# A fitted model's guesses for real and hypothetical materials (not first-principles results)

[ML-r2SCAN+U] Ti15AlO32 (Amm2): free-carrier plasma frequency = 0.73 eV
[ML-r2SCAN meta-GGA] CuBa3Te2O9 (P-3m1): free-carrier plasma frequency = 2.35 eV
[ML-r2SCAN+rVV10] ZrAuBa2S5 (Cmc21): free-carrier plasma frequency = 1.52 eV
[ML-r2SCAN meta-GGA] Pt7Zn (P63/mcm): free-carrier plasma frequency = 5.29 eV
[ML-r2SCAN meta-GGA] Pd7Sn6In3Ca (P4/mbm): free-carrier plasma frequency = 4.05 eV
[ML-r2SCAN meta-GGA] Sc8Nb4In (P-6m2): free-carrier plasma frequency = 1.93 eV
[ML-r2SCAN meta-GGA] HfMnTlS3 (Fmmm): free-carrier plasma frequency = 2.00 eV
[ML-r2SCAN meta-GGA] Ag2Sc5Ge4 (Pbam): free-carrier plasma frequency = 2.20 eV
[ML-r2SCAN meta-GGA] InAu4Cu2Sb (R-3m): free-carrier plasma frequency = 6.57 eV
[ML-r2SCAN meta-GGA] Ga2Mg5 (Ibam): free-carrier plasma frequency = 4.97 eV
[ML-r2SCAN meta-GGA] ZnP9Al2 (P-1): free-carrier plasma frequency = 2.00 eV
[ML-r2SCAN meta-GGA] Mg6FeRu (I4/mmm): free-carrier plasma frequency = 3.84 eV
[ML-r2SCAN meta-GGA] Ag4La3Sb2Ge2 (Immm): free-carrier plasma frequency = 2.47 eV
[ML-r2SCAN meta-GGA] Ti4GeSbB2 (P-6m2): free-carrier plasma frequency = 3.79 eV
[ML-r2SCAN+rVV10, from the Fermi surface] Ti2Ta (Fd-3m): mean intraband plasma frequency = 3.45 eV
[ML-r2SCAN meta-GGA] AlZr3CN (P-3m1): free-carrier plasma frequency = 2.85 eV